crystal	space group	case	theory	remark	result
non-crystalline Si–As–Sb–Te (16 at.% Si, 38 at.% As, 19 at.% Sb and 27 at.% Te)	-	-	ML-r²SCAN+D3	a learned potential made the glass	ΔE$_{form}$ 0.1 eV per atom
Cs2HgP4SeS7	P1	-	ML-HSE06	-	estimated electronic band gap 3.0 eV
non-crystalline SnZnZrO$_x$ (Sn:Zn:Zr = 51:41:8)	-	-	ML-r²SCAN+rVV10	a learned potential made the glass	per-atom formation energy -1.9 eV per atom
B2 N4 Si1 Zn1	I$\bar{4}$	temperature: 300	ML-r2SCAN	-	isotope-pure κ$_{ph}$ at T = 300 K, averaged over directions (BTE, r2SCAN) 66 W/m·K
F12 Li4 Sn1 Ti1	P6$_3$/m	-	ML-r²SCAN+U+rVV10	-	estimated electronic band gap 4.9 eV
C3 Hf1 Zr3	Pm$\bar{3}$m	-	ML-r2SCAN	-	shear modulus μ 146 GPa
GaFe4Ge2S	Fm-3m	-	ML-r2SCAN	-	shear modulus μ 48 GPa
K0.5Ag0.5NbO3/NaSbO3 on SrTiO3(001)	-	-	an ML model of a dielectric-dependent hybrid+SOC	this method failed a lab check	valence band offset of the first layer with respect to the second layer 1.3 eV
largely disordered BaY on amorphous ZrO2 with 7 O/nm² between them	-	-	ML-r2SCAN	a learned potential made the glass	rigid work of separation 3.8 J/m²
Au2 Ho1 I24 Pb4 Y6	P$\bar{3}$m1	-	ML-r²SCAN+rVV10	4f levels left out	estimated electronic band gap 0.1 eV
amorphous SiO2/HfO2 with an oxide layer of Ag	-	-	ML-r2SCAN	a learned potential made the glass; this method failed a lab check; the HfO2 is largely crystalline	change in threshold voltage -0.95 V
YThCo6Cu4	P41212	-	ML-r2SCAN	-	bulk modulus K 137 GPa
Ca2STe	I-42d	interstitial Ca	an ML model of the study of a defect (r²SCAN, against HSE06's band edges)	further charges may be stable	energy of formation of the defect with the Fermi energy at the gap centre, in the growth limit that favours it 0.1 eV
interface of MgTe with ZnMgTe (6.25% Zn), coherently strained to (001)-oriented MgTe	-	-	ML-HSE06+SOC	this method failed a lab check	conduction band offset of the second layer with respect to the first layer -0.1 eV
B1 Cs1 Pb1 Se3	P2$_1$3	-	ML-HSE06	-	estimated electronic band gap 3.0 eV
magnesium hexafluorostannate (MgSnF$_6$)	R$\bar{3}$	(10$\bar{1}$4)-oriented surface	ML-r2SCAN	-	ionisation energy 9.9 eV
YBe7Ag15Ge9S34	I-4	neutral S vacancy, S-rich	ML-r2SCAN	-	energy of formation 1.6 eV
Cu1 Pt4 Sn1 Zn2	R$\bar{3}$m	-	ML-r2SCAN	-	estimated electronic band gap 0.0 eV
amorphous Si61Li39 oxide	-	-	ML-r²SCAN with HSE06's shift	a learned potential made the glass; this method failed a lab check	estimated Tauc gap 6.7 eV
Ia-3 Dy2O3(110) on Imma Zn2SnO4(100) [spinel (110)]	-	-	ML-r²SCAN+rVV10 with HSE06 band edges	4f levels left out	valence band offset of the film with respect to the substrate -0.4 eV
Mg2Sn2As3P	C2	Sc on Mg's site	ML-HSE06	further charges may be stable	(0/+1) CTL above the VBM 1.5 eV
orthorhombic Ag$_2$SO$_4$(001) on a cubic Au(111) substrate, coincidence cell 4	-	-	ML-r²SCAN+rVV10	this method failed a lab check	interface separation energy 1.0 J/m²
film of cubic SnF$_3$(100) on trigonal SrMg$_2$As$_2$(0001)	-	-	ML-r²SCAN+rVV10 with HSE06 band edges	-	valence band offset of the film with respect to the substrate -2.8 eV
cubic Nb$_3$Pt(111) on a rhombohedral AlF$_3$(0001) substrate, coincidence cell 2	-	-	ML-r²SCAN+rVV10	this method failed a lab check	interface separation energy 1.6 J/m²